Estimates from a network trained on simulations for materials that may not exist (not first-principles results).

We ran ML-r2SCAN+rVV10 on SrGaAs in Pnma and found that its lattice vibrational free energy at 100 K is 18 meV per atom. We ran ML-DFT (r2SCAN) on Sr2Cu2SO6Cl2 in P21/c and found that its lattice vibrational free energy at 100 K is 62 meV per atom. We ran ML-DFT (r2SCAN) on SbLaO₄ in P-1 and found that its lattice vibrational free energy at 100 K is 62 meV per atom. We ran ML-DFT (r2SCAN) on La(WO₄)Cl in P2₁/c and found that its lattice vibrational free energy at 100 K is 57 meV per atom. When Sm2TiO5 in Pnma is calculated with ML-DFT (r2SCAN), the lattice vibrational free energy at 100 K is 62 meV per atom. We ran ML-r2SCAN+U on Zn₂FeNbO₆ in P2₁/c and found that its lattice vibrational free energy at 100 K is 61 meV per atom. When CrPuO4 in P-3 is calculated with ML-r2SCAN+U, the lattice vibrational free energy at 100 K is 64 meV per atom. We ran ML-DFT (r2SCAN) on Ba₂Cu₂TeO₆Br₂ in P2₁/c and found that its lattice vibrational free energy at 100 K is 47 meV per atom.